Surrogate-model predictions for materials that may not exist:

When a-W0.63Zr0.26B0.11OxNy (N/(N+O) = 0.12) is calculated with ML-r2SCAN+rVV10 (remark: a learned potential made the glass), the density is 5.7 g/cm^3.